Formula, Space group, Functional, Surface energy per unit area [J/m2]
rhombohedral BaSr4In2(10-14) slab, R-3m, ML-DFT (r2SCAN), 0.47